Neural-network predictions for known or invented materials.

Within ML-r2SCAN+rVV10, glassy aluminum lead tantalum zirconium oxynitride (Pb/(Al+Pb+Ta+Zr) = 0.25, Ta/(Al+Pb+Ta+Zr) = 0.21, Zr/(Al+Pb+Ta+Zr) = 0.12, N/(N+O) = 0.41) (remark: a learned potential made the glass) is found to have a formation energy of -2.17 eV/atom.

Within ML-r2SCAN+rVV10, amorphous Zn76Si16Hf8 oxide (remark: a learned potential made the glass) is found to have a formation energy of -2.10 eV/atom.

amorphous Si88Mg7Al5 oxide was studied in ML-r2SCAN+rVV10 (remark: a learned potential made the glass), where its formation energy equals -2.97 eV/atom.

glassy B-H-C (15 at.% H and 5 at.% C, balance B, mass density 2.103 g cm⁻³) was studied in ML-r2SCAN+rVV10 (remark: a learned potential made the glass), where its formation energy equals 0.19 eV/atom.